Surrogate-model predictions

crystal & theory & remark & work per unit area to separate the interface into two free surfaces [J/m^2] \\
\hline
PrB$_6$(111) grown on ThP(100) & ML-r2SCAN+rVV10 & - & 1.4 \\
P63/mmc Ti3SiC2(0001) on P-6m2 TaN(10-11) & ML-r2SCAN+rVV10 & - & 4.1 \\
Nb$_2$Se$_9$(010) grown on MgO(100) & ML-r2SCAN+rVV10 & - & 0.4 \\
KMgH$_3$(110) grown on ScAlN$_2$(110) [wurtzite (10-10)] & ML-r2SCAN+rVV10 & - & 1.1 \\
BiOCl(001) grown on CsH(100) & ML-r2SCAN+rVV10 & - & 0.3 \\
ZrPtGe(001) grown on Ti(10-11) & ML-r2SCAN+rVV10 & - & 4.4 \\
Zr$_5$Te$_6$(10-11) grown on cubic SrZrO$_3$(110) & ML-r2SCAN+rVV10 & this method failed a lab check: work of separation & 1 \\
TiSi$_2$(001) (Fddd) grown on Ta$_4$N$_5$(100) & ML-r2SCAN+rVV10 & - & 2.7 \\